Output of a DFT surrogate for real and hypothetical materials (not simulated directly).

Within ML-DFT (r2SCAN), Pt₂Os₃Ni₉Zr₈ (Pc) is found to have an incompressibility of 191 GPa.

C₂₄H₃₀CdN₄O₁₀S₂ (C2) was studied in ML-r2SCAN+rVV10, where its incompressibility equals 16.9 GPa.

MnPd8Ga2 (C2/m) was studied in ML-DFT (r2SCAN), where its incompressibility equals 160 GPa.

MnTa₂Ge₄Te₂ (R3̄) was studied in ML-r2SCAN+D4, where its incompressibility equals 76 GPa.